Approximate values from a learned model for materials that may not exist (not simulated directly):

With ML-r2SCAN+U shifted to the HSE06 gap, we obtain for FrMnVO4 (Pnma) an onset of direct absorption at 1 per μm of 3.74 eV.

Calculations on nitrogen incorporated on the bismuth sublattice in Bi2OSe2 (Ibam) (growth conditions most conducive to defect formation) with ML-r2SCAN with HSE06 band edges (remark: further charges may be stable) yield a formation energy with Fermi level at valence band top (charge +2) of 2.82 eV.